formula & symmetry & functional & estimated E_gap [eV] \\
\hline
InCl5Nb4 & P4/mmm & ML-r2SCAN & 0.00 \\
HfTiCu4 & Cmmm & ML-r2SCAN & 0.00 \\
Co2Pd14Au7 & P-43m & ML-r2SCAN & 0.00 \\
(NF3)(CF4) & R3m & ML-r2SCAN+rVV10 & 7.61 \\
MgBe4In2Si2N8 & P2/c & ML-r2SCAN & 2.96 \\
gallium(III) sulfide & P-31m & ML-r2SCAN+rVV10 & 1.23 \\
FeGaSiO5 & Pnma & ML-r2SCAN & 1.86 \\
Sr2BiVS6 & P21 & ML-r2SCAN+U & 1.13 \\
CaAg5In7 & Imm2 & ML-r2SCAN & 0.00 \\
Ta9Al6Fe4GeC3 & P4/mmm & ML-r2SCAN & 0.00 \\
Cu16Be8CrSn7Se8S24 & Cm & ML-r2SCAN+rVV10 & 0.27 \\
GeSn2O6 & Pbcn & ML-r2SCAN & 2.14 \\